# Learned estimates of DFT results for real and hypothetical materials (not first-principles results)

compound; symmetry; system; theory; remark; result
I4/mmm In(001) on Pbcn BiVO4(010); -; -; ML-r²SCAN+rVV10; this method failed a lab check; work of separation 0.46 J/m²
tribarium diantimonide (Ba3Sb2); I-42d; -; ML-r²SCAN+rVV10; without LO-TO splitting; highest zone-center phonon frequency 119 cm⁻¹
ordered In2Se1.5S1.5; P3m1; -; ML-r²SCAN+rVV10; -; shear modulus 17.6 GPa
MgNb2Co6Si8; C2; -; ML-DFT-r2SCAN; -; mean linear thermal expansion at 300 K 8.0 ppm/K
lanthanum copper oxyselenide (LaCuOSe); P4/nmm; chlorine at the oxygen position (Cl_O); ML-r²SCAN with HSE06 band edges; further charges may be stable; transition level above valence band (+1/0) 2.45 eV
H29C10Se11N3O4; P2_1/m; -; ML-DFT-HSE06; -; predicted band gap 2.11 eV
Mg3Sb5; Cmcm; neutral vacancy on the antimony sublattice (V_Sb), Sb-rich regime; ML-DFT-r2SCAN; -; formation energy 0.12 eV
Ti15Mo5N19; P4/m; -; ML-DFT-r2SCAN; -; plasma frequency 3.84 eV
Mg3P2(110)/KMgF3(100) heterojunction; -; -; ML-r²SCAN+rVV10 with HSE06 band edges; -; valence offset (film less substrate) 5.62 eV
Ca2Ni2Zn; Pmmn; -; ML-r²SCAN+rVV10; -; formation energy -0.17 eV per atom
GeRh3; Pmmn; neutral vacancy on the germanium sublattice (V_Ge), Ge-rich regime; ML-DFT-r2SCAN; -; formation energy 2.96 eV
Ag6Ba8Rh; R-3; -; ML-DFT-r2SCAN; -; formation energy -0.20 eV per atom